Estimates, from a fitted model

compound | ML-estimated band gap [eV]
LiGa0.12In0.88Te2 is 1.8
EuCd2N0.27Sb1.73 is 0.52
O0.8N0.2 is 4.2
FNaNb2S10 is 1.7
Ga6PbSi10 is 0.70
Ge3Rb2Se8Zn is 2.3
Ba2GeTe4 is 1.1
AlNaS2 is 4.3